Calculated results with some random noise added

Calculations on the S–W complex (S_O–W_Hf) in monoclinic HfO2 with approximate DFT-HSE06 (remark: a level of S_O–W_Hf may be missing) yield a binding energy (positive if bound) for (S_O–W_Hf)^{+1} from S_O^{0} + W_Hf^{+1} of 0.59 eV.
With approximate DFT-HSE06, we obtain for Mg on Ga's site next to a vacancy of Ga in wurtzite GaN in P63mc (remark: Mg_Ga–v_Ga(+2) can rearrange into a lower defect; the host may rearrange around Mg_Ga–v_Ga(+2); Mg_Ga–v_Ga can rearrange into a lower defect) a binding energy (positive if bound) for (Mg_Ga–Va_Ga)^{+2} from Mg_Ga^{0} + Va_Ga^{+1} + h⁺ of 2.06 eV.
With approximate DFT-HSE06, we obtain for the Hf–Hf complex (Hf_Al–Hf_Al) in alpha-Al2O3 in R-3c, #167 a binding energy (positive if bound) for p-type limit, E_F = E_v of -0.34 eV.
With approximate DFT-HSE06, we obtain for the S–Ni complex (S_Si–Ni_i) in Si a binding energy (positive if bound) for (S_Si–Ni_i)^{+2} from S_Si^{+2} + Ni_i^{0} of 0.55 eV.
Calculations on the As–Bi complex (As_Ge–Bi_Ge) in Ge with approximate DFT-HSE06 yield a binding energy (positive if bound) for n-type limit, E_F = E_c of 0.28 eV.
Calculations on the Al–O complex (Al_Si–O_i) in 4H-SiC in P63mc, #186 with approximate DFT-HSE06 yield a binding energy (positive if bound) for n-type limit, E_F = E_c of -0.55 eV.
Calculations on the Ti–Y complex (Ti_Hf–Y_Zr) in ordered Hf0.5Zr0.5O2 in Pc, #7 (atomically ordered alloy) with approximate DFT-HSE06 yield a binding energy (positive if bound) for (Ti_Hf–Y_Zr)^{-2} from Ti_Hf^{-1} + Y_Zr^{-1} of 0.17 eV.
Calculations on Al on Zr's site next to La on Zr's site in monoclinic ZrO2 in P21/c with approximate DFT-HSE06 yield a binding energy (positive if bound) for (Al_Zr–La_Zr)^{-2} from Al_Zr^{-1} + La_Zr^{-1} of 0.15 eV.
With approximate DFT-HSE06, we obtain for Ti on Ga's site next to a vacancy of O in β-Ga2O3 in C2/m a binding energy (positive if bound) for neutral pair from neutral constituents of 0.31 eV.
Calculations on the Mo–H complex (Mo_In–H_i) in c-In2O3 with approximate DFT-HSE06 yield a binding energy (positive if bound) for neutral pair from neutral constituents of -0.39 eV.
With approximate DFT-HSE06, we obtain for Ge on Si's site next to interstitial Li in alpha-quartz SiO2 in P3221 a binding energy (positive if bound) for neutral pair from neutral constituents of 1.93 eV.
With approximate DFT-HSE06, we obtain for N on O's site next to a vacancy of O in InGaZnO4 in P2/m (an ordered alloy) (remark: the host may rearrange around N_O–v_O(+4); N_O–v_O(+4) may not be converged; the host may rearrange around N_O(+2)) a binding energy (positive if bound) for (N_O–Va_O)^{+4} from N_O^{+2} + Va_O^{+2} of -0.38 eV.